CuSe4V2 in Pm; ML-r²SCAN; bulk modulus: 64 GPa
Ba2O8Sn3 in C2/m, Sb_Sn; ML-HSE06 (remark: further charges may be stable); transition level above valence band (+1/0): 3.82 eV
Sc2SnTe4 in R-3m, (0001) face; ML-r2SCAN+rVV10; ionization energy: 5.49 eV
Sr2NBr (10-14) (R-3m)/BeTe (110) (F-43m) junction; ML-r2SCAN+rVV10 (remark: this method failed a lab check); work of separation: 0.50 J/m²